Estimated by a model fitted to DFT

| compound | functional | remark | ideal work of separation (W_sep) [J/m2] |
|---|---|---|---|
| cubic yttrium monoselenide (100)/tetragonal dihafnium silicide (001) interface | estimated r²SCAN+rVV10 | - | 1.96 |
| hexagonal titanium (0001)/rock-salt sodium iodide (110) interface | estimated r²SCAN+rVV10 | this method failed a lab check: work of separation | 0.82 |
| tetragonal Ba3TiS5 (001)/tetragonal tin(IV) fluoride (001) interface | estimated r²SCAN+rVV10 | - | 0.95 |
| tantalum nitride (11-20) (P-6m2)/tetragonal MnGa (001) interface | estimated r²SCAN+rVV10 | - | 3.99 |